Machine-learning estimates for real and hypothetical materials (not simulated directly)

* TiNiZnAl (space group F-43m): ML-r²SCAN plasma energy 4.37 eV
* Th2Ge4P2W (space group I41/amd): ML-r²SCAN Drude plasma frequency calculated with r2SCAN 3.58 eV
* HfTaN2 (space group P63/mmc, hexagonal): ML-r²SCAN, from the Fermi surface mean free-carrier plasma frequency ωpl 5.14 eV
* Sc2Ru5SnB2 (space group P4/mbm): ML-r²SCAN plasma energy 3.59 eV
* Hf2AuAl3 (space group R-3m, rhombohedral): ML-r²SCAN plasma energy 3.69 eV
* Ti2AgPd5B2 (space group P4/mbm, tetragonal): ML-r²SCAN plasma energy 3.14 eV
* Y2Ta2In3 (space group C2/m, monoclinic): ML-r²SCAN plasma energy 2.82 eV
* MoZn (space group P-6m2): ML-r²SCAN plasma energy 5.39 eV
* ordered La2Al0.75Ga2.25 (space group I4/mmm, tetragonal): ML-r²SCAN, from the Fermi surface mean free-carrier plasma frequency ωpl 1.94 eV
* CrNi6Si4 (space group P-6m2): ML-r²SCAN plasma energy 2.51 eV
* La8RuAl2 (space group C2/m, monoclinic): ML-r²SCAN plasma energy 2.23 eV
* Y4Ag15Sb (space group P4/mmm, tetragonal): ML-r²SCAN plasma energy 3.83 eV
* Fe3PtP4 (space group Pm, monoclinic): ML-r²SCAN+rVV10 plasma energy 2.37 eV
* Zr7Ni3 (space group P63mc): ML-r²SCAN plasma energy 1.74 eV
* Sc2Pd4GeP (space group Amm2, orthorhombic): ML-r²SCAN plasma energy 3.26 eV
* MoPtNi14 (space group P4/mmm, tetragonal): ML-r²SCAN plasma energy 3.26 eV
* ZnGa3Mo3W (space group P-6m2, hexagonal): ML-r²SCAN plasma energy 3.62 eV
* Ca4La3Fe (space group P4/mmm, tetragonal): ML-r²SCAN plasma energy 2.03 eV
* CoGe (space group P213, cubic): ML-r²SCAN Drude plasma frequency calculated with r2SCAN 1.24 eV
* Ho3Pd4Ge4 (space group Immm): ML-r²SCAN plasma energy 3.23 eV
* Ca5IrGa4 (space group P4/mmm, tetragonal): ML-r²SCAN plasma energy 5.51 eV
* Hf8In2FeRu11 (space group I4/mmm, tetragonal): ML-r²SCAN plasma energy 3.14 eV
* Cu3ZnTe4 (space group P-43m, cubic): ML-r²SCAN plasma energy 4.42 eV
* Ba4PdI4 (space group Cmmm, orthorhombic): ML-r²SCAN+rVV10 plasma energy 1.02 eV